formula; symmetry; system; functional; remark; trap level Et − Ev (0/−1) [eV]
alpha-Mg₃Sb₂; -; Ni-for-Mg substitution; ML-HSE06; further charges may be stable; 0.24
Ca₂As₂O₇; #74; interstitial Ca; ML-r2SCAN with HSE06 band edges; further charges may be stable; 3.22
SrS (strontium sulfide); #225; P-for-S substitution; ML-HSE06; further charges may be stable; 1.60
LaAgSnTe₃ (lanthanum silver tin telluride); #148; Si-for-La substitution; ML-r2SCAN+rVV10 with HSE06 band edges; further charges may be stable; 0.24
KAu₃GeS₄; #61; S-on-K antisite; ML-DD-RSH-CAM; further charges may be stable; 1.04
Rb₂VZn₄Rh₃S₉; #160; N-for-S substitution; ML-HSE06; further charges may be stable; 0.45
Li₂SO₄; #63; Mg-for-Li substitution; ML-r2SCAN; further charges may be stable; 6.66
Cu₂ZnGeS₄; #121; missing Cu atom; ML-DD-RSH-CAM; further charges may be stable; 0.13
Na₂InIrS₄ (sodium indium iridium sulfide); #216; Na-on-In antisite; ML-DD-RSH-CAM; further charges may be stable; 0.48
orthorhombic Ru₂Si₃; -; Ga-for-Si substitution; ML-r2SCAN with HSE06 band edges; further charges may be stable; 0.00
Sr2ZnBiP; P21/m; Li on Zn's site; ML-r2SCAN+rVV10 with HSE06 band edges; further charges may be stable; 0.00
BiSb₃S₆; #31; N-for-S substitution; ML-r2SCAN+rVV10 with HSE06 band edges; further charges may be stable; 0.19
WMoSe4; P-6m2; Gd on W's site; ML-HSE06; "further charges may be stable; 4f levels left out"; 0.29
Cu₂B₂SeS₃; #5; N-for-Se substitution; ML-r2SCAN with HSE06 band edges; further charges may be stable; 0.10
C₇H₁₀Lu₃FNO₁₂P₃; #2; missing P atom; ML-DD-RSH-CAM; further charges may be stable; 4.81
CaCu2O4; I41/a; As on O's site; ML-HSE06; further charges may be stable; 1.97
full-Heusler Fe₂TiSi; -; Ge-for-Si substitution; ML-r2SCAN with HSE06 band edges; further charges may be stable; 1.64
Na₅Nd₄Zr₄O₁₆F; #82; missing Nd atom; ML-DD-RSH-CAM; "further charges may be stable; 4f levels left out"; 2.26
LaSiBO₅; #144; Be-for-B substitution; ML-HSE06; further charges may be stable; 0.96
Al₅C₃N; #186; In-for-C substitution; ML-HSE06; further charges may be stable; 0.86
C₁₈H₃₆I₂₀N₄; #2; missing I atom; ML-DD-RSH-CAM; further charges may be stable; 1.89
P₃N₅; #33; N-on-P antisite; ML-HSE06; further charges may be stable; 2.72
Th₂Se₅ (thorium selenide); #60; As-for-Se substitution; ML-r2SCAN with HSE06 band edges; further charges may be stable; 0.00
NbS₃ (niobium sulfide); #14; P-for-S substitution; ML-HSE06; further charges may be stable; 0.94
InWO₄ (indium tungsten oxide); #14; missing In atom; ML-r2SCAN with HSE06 band edges; further charges may be stable; 0.58
C₂H₈NMgO₆P₂; #2; missing Mg atom; ML-r2SCAN+rVV10 with HSE06 band edges; further charges may be stable; 1.96
AgBe2InS4; I-42m; Be on In's site; ML-r2SCAN with HSE06 band edges; further charges may be stable; 0.44
CaMgC3; P21/m; Ca on Mg's site; ML-DD-RSH-CAM; further charges may be stable; 1.97
B6AsP5; P3m1; As vacancy; ML-r2SCAN with HSE06 band edges; further charges may be stable; 1.06
SiS₂; #122; P-for-Si substitution; ML-HSE06; further charges may be stable; 2.74
Lu₂S₃ (lutetium sulfide); #206; S-on-Lu antisite; ML-HSE06; further charges may be stable; 1.34
Hf3ZrO8; P1; Si on Hf's site; ML-HSE06; further charges may be stable; 4.81